Estimates, from a fitted model

For each compound: ML-estimated unit-cell parameter a [Å]; ML-estimated atomic volume [Å^3]; ML-estimated Debye temperature [K]
CeBa (Pm-3m) | 4.387 48.8 119
WRb2F6 (Fm-3m) | 7.16 17.38 210
Hf2B2MoOs5 (P4/mbm) | 8.51 13.55 372
Ni4ZnTi (F-43m) | 7.21 12.17 420
GaSc3N (Pm-3m) | 4.341 16.67 543
Ni4NbEr (F-43m) | 6.48 14.04 356
In0.9Cd0.1Te (Fm-3m) | 8.98 30.3 159
Au2AgS3Cl (Fd-3m) | 11.36 21.6 143
CsAs4FO6 (P6/mmm) | 6.045 18.13 232
Cs3Sb0.46Bi1.54Cl9 (P321) | 9.65 33.6 142
SmNaO2 (R-3m) | 3.690 14.71 407
MgZrAg (P-62m) | 7.20 20.3 271
Zr2Al0.22Pb0.78C (P6_3/mmc) | 3.439 17.92 374
Mg(FeSe2)2 (Fd-3m) | 9.55 21.5 238
Ta0.69Si2Mo0.31 (P6/mmm) | 4.487 14.13 600
BaCu5.16Ag0.84P2 (P4/mmm) | 4.855 16.70 269
Fe0.315Mg0.735Mn0.01Ge0.96H6O6 (P42/n) | 9.58 8.60 501
Sc2MnSi2Pd5 (P4/mbm) | 8.01 15.56 284
Sr2LaAs0.1Nb0.9Ce0.018O6.04 (Fm-3m) | 6.73 14.95 402
Tb0.5Y0.5In5Rh (P4/mmm) | 4.586 22.6 247
CuBH4BrO4 (P4/n) | 6.99 10.38 354
Sm2Ge3Cu (P6/mmm) | 4.374 20.7 331
Pt2GdSi (Fm-3m) | 6.153 17.70 243
CrLaPH3O7 (P4_1) | 7.23 10.51 455